Machine-learning estimates, not calculations

With surrogate r2SCAN+rVV10, we obtain for I-42d ZnSnAs2(101) on F-43m CuI(110) an interface separation energy of 0.5 J m-2.
Calculations on MgAl2C2(10-11) (P-3m1) covered by ZrC(100) (Fm-3m) with surrogate r2SCAN+rVV10 (remark: this method failed a lab check: work of separation) yield an interface separation energy of 2.3 J m-2.
Calculations on TaBO4(110) (I41/amd) covered by NdSe2(100) (P21/c) with surrogate r2SCAN+rVV10 yield an interface separation energy of 0.7 J m-2.
Calculations on ScSi(111) (Cmcm) covered by Cr2AlC(10-10) (P63/mmc) with surrogate r2SCAN+rVV10 yield an interface separation energy of 2.1 J m-2.
Calculations on a CuAu(101)/Co2Si-type Ni2Si(101) stack with surrogate r2SCAN+rVV10 (remark: this method has passed no lab check, and failed one on pairs that react) yield a work of interfacial separation per unit area of 3 J m-2.
With surrogate r2SCAN+rVV10, we obtain for FeSi(100) (P213) covered by TiB(001) (Pnma) (remark: this method failed a lab check: work of separation) an interface separation energy of 4.4 J m-2.
With surrogate r2SCAN+rVV10, we obtain for a V(110)/MnP-type NiSi(111) stack (remark: this method has passed no lab check, and failed one on pairs that react) a work of interfacial separation per unit area of 4.6 J m-2.
With surrogate r2SCAN+rVV10, we obtain for P-3m1 CaMg2N2(10-11) on P21/c HfO2(10-1) an interface separation energy of 1.7 J m-2.
With surrogate r2SCAN+rVV10, we obtain for AlP(111)A (F-43m) covered by TaN(11-20) (P-6m2) (remark: this method failed a lab check: work of separation) an interface separation energy of 2.2 J m-2.
With surrogate r2SCAN+rVV10, we obtain for Pm-3m Ti3InN(111) on Pm-3m Ti3AlC(110) an interface separation energy of 3.7 J m-2.
With surrogate r2SCAN+rVV10, we obtain for Fe3Al2Si4(010) (Cmcm) covered by ThNi2(0001) (P6/mmm) an interface separation energy of 4.6 J m-2.
With surrogate r2SCAN+rVV10, we obtain for MoSe2(0001) (P63/mmc) covered by TaN(10-10) (P-6m2) (remark: this method failed a lab check: work of separation) an interface separation energy of 0.5 J m-2.
Calculations on BaGeO3(001) (P212121) covered by HfH2(101) (I4/mmm) with surrogate r2SCAN+rVV10 (remark: this method failed a lab check: work of separation) yield an interface separation energy of 0.9 J m-2.
Calculations on KAgO(101) (I4/mmm) covered by FeP2(010) (Pnnm) with surrogate r2SCAN+rVV10 yield an interface separation energy of 1.2 J m-2.
Calculations on In(101) on TiO2-ended BaTiO3(001) (cubic perovskite structure) with surrogate r2SCAN+rVV10 (remark: this method failed a lab check: a work of adhesion's change between two substrates) yield a work of interfacial separation per unit area of 0.8 J m-2.
Calculations on SrS(100) (Fm-3m) covered by AgCd2GaS4(100) (Pmn21) with surrogate r2SCAN+rVV10 yield an interface separation energy of 0.5 J m-2.